Rough figures, taken from calculations and perturbed at random.

Using approximate hybrid DFT (HSE06), we find that the trap depth E$_c$ − E$_t$ (0/-1) for indium incorporated on the gallium sublattice paired with zinc incorporated on the gallium sublattice (InGa–ZnGa) in gallium nitride is 2.88 eV.
The trap depth E$_c$ − E$_t$ (+1/0) obtained with approximate hybrid DFT (HSE06) for manganese incorporated on the gallium sublattice paired with the gallium self-interstitial (Mn$_\text{Ga}$–Ga$_\text{i}$) in gallium nitride (remark: Mn_Ga–Ga_i(+1) has rearranged away from the named sites; Mn_Ga–Ga_i(0) has rearranged away from the named sites; at or just beyond a band edge in HSE06) is about -0.1 eV.
Approximate hybrid DFT (HSE06) trap depth E$_c$ − E$_t$ (+2/0) for chlorine incorporated on the oxygen sublattice paired with fluorine incorporated on the oxygen sublattice (ClO–FO) in α-alumina: about 0.92 eV.
Property: trap depth E$_c$ − E$_t$ (0/-1); system: Ti on Hf's site next to Zr on Hf's site in monoclinic HfO2 (P21/c); approximate hybrid DFT (HSE06) value: 2.01 eV.
According to approximate hybrid DFT (HSE06), the trap depth E$_c$ − E$_t$ (+2/+1) for fluorine incorporated on the oxygen sublattice paired with nitrogen incorporated on the oxygen sublattice (FO–NO) in bixbyite indium oxide (Ia$\bar{3}$) equals about 1.3 eV.
For the trap depth E$_c$ − E$_t$ (0/-1) for oxygen incorporated on the phosphorus sublattice paired with a vacancy on the phosphorus sublattice (OP–VP) in gallium phosphide (remark: the host may rearrange around O_P–v_P(0); O_P–v_P(-1) can rearrange into a lower defect; the host may rearrange around O_P–v_P(-1); O_P–v_P can rearrange into a lower defect), the approximate hybrid DFT (HSE06) value is about 0.44 eV.
What does approximate hybrid DFT (HSE06) give for the trap depth E$_c$ − E$_t$ (+1/0) of yttrium incorporated on the aluminum sublattice paired with yttrium incorporated on the aluminum sublattice (YAl–YAl) in α-alumina (R$\bar{3}$c)? 7.3 eV.
Using approximate hybrid DFT (HSE06), we find that the trap depth E$_c$ − E$_t$ (-2/-3) for aluminum incorporated on the gallium sublattice paired with a vacancy on the gallium sublattice (AlGa–VGa) in gallium nitride is about 1.04 eV.
At the approximate hybrid DFT (HSE06) level, the trap depth E$_c$ − E$_t$ (+2/-2) for carbon incorporated on the oxygen sublattice paired with germanium incorporated on the zirconium sublattice (CO–GeZr) in monoclinic zirconia is about 2.42 eV.
